# ML estimates for materials that may not exist

Q: What does ML-G0W0 with spin-orbit coupling give for SiTeS (space group I212121)?
A: The predicted band gap is 2.55 eV.

Task: estimate the ML-HSE06 hybrid DFT result for C11H15BINO4 (space group P21).
Answer: predicted band gap 4.50 eV

Task: estimate the ML-HSE06 hybrid DFT result for Ce(HCl2)Cl2 (space group Cmcm).
Answer: predicted band gap 4.34 eV

Q: What does ML-HSE06 hybrid DFT give for Rb6Mo2O9 (space group Fm-3m)?
A: The predicted band gap is 3.28 eV.